IrO2 on β-Ga2O3(001) by ML-r2SCAN => interface energy 1.70 J m-2
Li/ZnTe(110) interface by ML-r2SCAN => interface energy -3.66 J m-2
Ho/BP(001) interface by ML-r2SCAN => interface energy -1.07 J m-2
ScNi/diamond(110) interface by ML-r2SCAN => interface energy 2.94 J m-2